These calculated values have been blurred a little, so none is exact.

Approximate r²SCAN+rVV10 work of separation for the silicon diselenide (110)/RbLuS2(0001) interface: 0.43 J/m².
The work of separation for a potassium(110)/beryllium oxide (11−20) (wurtzite type) stack (remark: this method failed a lab check: a work of adhesion's change between two substrates), according to approximate r²SCAN+rVV10, is 0.12 J/m².
Approximate r²SCAN+rVV10 work of separation for the tungsten trioxide (001)/tin monoxide (001) interface: 0.7 J/m².
With approximate r²SCAN+rVV10, the work of separation for the NbAu2(11-20)/cobalt monoboride (210) interface is 3.5 J/m².
The short answer is that the approximate r²SCAN+rVV10 work of separation for an antimony(0001)/indium tantalate (010) (wolframite type) stack (remark: this method failed a lab check: a work of adhesion's change between two substrates) is about 0.05 J/m².
Turning to the zinc oxide (0001)A/tin disulfide (0001) interface, the approximate r²SCAN+rVV10 work of separation amounts to about 0.2 J/m².
The work of separation obtained with approximate r²SCAN+rVV10 for the LiTl(110)/tantalum dioxide (100) interface is about 1.12 J/m².
Note that the approximate r²SCAN+rVV10 work of separation for Pm-3m LaSn3(100) on Pnma Cr3C(001) is 3.40 J/m².
We report the approximate r²SCAN+rVV10 work of separation for the indium niobate (110)/indium arsenide (110) interface as 0.8 J/m².
The table lists the approximate r²SCAN+rVV10 work of separation for Pmc21 ScAlN2(010) [wurtzite (10-10)] on P4/mmm K2PdCl4(111) as about 1.4 J/m².
We report the approximate r²SCAN+rVV10 work of separation for the Ni3Sn4(100)/beryllium oxide (10-10) interface (remark: this method failed a lab check: work of separation) as 0.97 J/m².
